Machine-learning estimates, not calculations

With ML-predicted r2SCAN+rVV10, we obtain for CrB-type NiB(010) on a hexagonal WB₂(10-12) substrate a work of separation of 3.6 J/m².
With ML-predicted r2SCAN+rVV10, we obtain for tetragonal Cu₂CdSiTe₄(103) on a rhombohedral NaScO₂(10-11) substrate a work of separation of 1.07 J/m².
Calculations on Pm-3m MgPd(110) on Fd-3m LuRh2(110) with ML-predicted r2SCAN+rVV10 yield a work of separation of 2.98 J/m².
With ML-predicted r2SCAN+rVV10, we obtain for fcc Pd(111) on a cubic ZrRu(110) substrate a work of separation of 4.61 J/m².
Calculations on P63/mmc TaS2(0001) on Im-3m W(111) with ML-predicted r2SCAN+rVV10 yield a work of separation of 2.35 J/m².
Calculations on fcc Co(110) on a tetragonal Ba₂Nb₅O₉(001) substrate with ML-predicted r2SCAN+rVV10 yield a work of separation of 2.02 J/m².
Calculations on Ag(001) on a Ti-terminated Ti₂AlC(0001) substrate with ML-predicted r2SCAN+rVV10 (remark: this method has passed no lab check, and failed one on pairs that react) yield a work of separation of 3.36 J/m².
Calculations on perovskite KTaO₃(110) on a monoclinic Al₂O₃(100) substrate with ML-predicted r2SCAN+rVV10 yield a work of separation of 0.9 J/m².
With ML-predicted r2SCAN+rVV10, we obtain for orthorhombic Ru₅Si₃(010) on a hexagonal MoN(10-11) substrate a work of separation of 3.54 J/m².
Calculations on rhombohedral As(0001) on a hexagonal AlN(0001)A substrate with ML-predicted r2SCAN+rVV10 (remark: this method failed a lab check: work of separation) yield a work of separation of 1.73 J/m².
With ML-predicted r2SCAN+rVV10, we obtain for P63/mmc Re(0001) on P63/mmc Co(10-10) a work of separation of 4.72 J/m².
With ML-predicted r2SCAN+rVV10, we obtain for hexagonal HfB₂(10-11) on a rock-salt InTe(100) substrate a work of separation of 1.48 J/m².
Calculations on Fe(110) on an Y-terminated YB₂(11−21) substrate with ML-predicted r2SCAN+rVV10 (remark: this method has passed no lab check, and failed one on pairs that react) yield a work of separation of 2.86 J/m².
Calculations on cubic Ca(100) on a hexagonal MnTe(10-12) substrate with ML-predicted r2SCAN+rVV10 (remark: this method failed a lab check: work of separation) yield a work of separation of 1.41 J/m².
Calculations on orthorhombic BaI₂(101) on a tetragonal SrO₂(001) substrate with ML-predicted r2SCAN+rVV10 yield a work of separation of 0.34 J/m².
With ML-predicted r2SCAN+rVV10, we obtain for C15 MgCu₂(100) on an A15 Cr₃Si(100) substrate a work of separation of 3.21 J/m².
With ML-predicted r2SCAN+rVV10, we obtain for I4/mcm Mo5Ge3(110) on P63/mmc Ho(0001) a work of separation of 3.54 J/m².
Calculations on NaCl-type ErAs(100) on a monoclinic NdS₂(010) substrate with ML-predicted r2SCAN+rVV10 (remark: this method failed a lab check: work of separation) yield a work of separation of 0.88 J/m².
Calculations on rhombohedral B₆As(01-12) on a SiC(111)B (F-43m) substrate with ML-predicted r2SCAN+rVV10 yield a work of separation of 4.69 J/m².
With ML-predicted r2SCAN+rVV10, we obtain for Fd-3m YPt2(111) on Fd-3m ZrMo2(111) a work of separation of 4.96 J/m².
Calculations on cubic Fe(110) on a B2 HoMg(100) substrate with ML-predicted r2SCAN+rVV10 yield a work of separation of 2.88 J/m².
Calculations on I4/mcm Mo5Si3(100) on Fm-3m GdSb(100) with ML-predicted r2SCAN+rVV10 yield a work of separation of 2.79 J/m².
Calculations on Rh(111) on Bi2O3(−101) (bismite structure) with ML-predicted r2SCAN+rVV10 (remark: this method failed a lab check: a work of adhesion's change between two substrates) yield a work of separation of 1.15 J/m².
With ML-predicted r2SCAN+rVV10, we obtain for L10 MnPt(101) on a tetragonal ThOSe(001) substrate (remark: this method failed a lab check: work of separation) a work of separation of 1.03 J/m².